crystal; symmetry; functional; vibrational free energy (1000 K) [meV/atom]
cubic MnFeSn6Te2; Pm-3m, cubic; ML-r²SCAN+rVV10; -508
Sr2CoTaO6; P-4; ML-r²SCAN+U; -252
orthorhombic ZrFeP; Pnma, orthorhombic; ML-DFT (r2SCAN); -304
cubic Ba2CeFeO6; Fm-3m, cubic; ML-r²SCAN+U; -305
rhombohedral Ca5Al9; R-3m, rhombohedral; ML-DFT (r2SCAN); -341
orthorhombic La2In2GeS8; Cmc2_1, orthorhombic; ML-DFT (r2SCAN); -378
hexagonal LaCeH2S2; P-6m2, hexagonal; ML-r²SCAN+rVV10; -226
ZrO(O2); P21/m; ML-DFT (r2SCAN); -199
triclinic Na9V5Ag6Te10S10; P-1, triclinic; ML-r²SCAN+rVV10; -451
rhombohedral SnSrPo2; R-3m, rhombohedral; ML-r²SCAN+rVV10; -601
trigonal ordered K1.5Li0.5ZnH4; P-3m1, trigonal; ML-DFT (r2SCAN); -163
YZrCdIn; P21/c; ML-DFT (r2SCAN); -481
trigonal Co2Fe4O9; P-3c1, trigonal; ML-DFT (r2SCAN); -175
monoclinic Bi2Pb4Se7; C2/m, monoclinic; ML-r²SCAN+rVV10; -565
trigonal ordered Ba0.6Ca0.4O; P-3m1, trigonal; ML-DFT (r2SCAN); -355
hexagonal Ca4OF6; P6_3mc, hexagonal; ML-DFT (r2SCAN); -275
triclinic Sn2V2O7; P1, triclinic; ML-r²SCAN+U; -215
orthorhombic ScGa2AlO6; Pna2_1, orthorhombic; ML-DFT (r2SCAN); -171
trigonal Po; P3_121, trigonal; ML-r²SCAN+rVV10; -625
cubic LiBe2ReO6; Fm-3m, cubic; ML-DFT (r2SCAN); -145
trigonal Mg3Fe3NbSi2O14; P321, trigonal; ML-r²SCAN+U; -173
Gd2Pt2O7; Pmn21; ML-DFT (r2SCAN); -223
Ba3MgBi5; P63/mcm; ML-r²SCAN+rVV10; -603
monoclinic Tm10Fe4Cu2Ni3Sn6O30; C2, monoclinic; ML-r²SCAN+U+rVV10; -264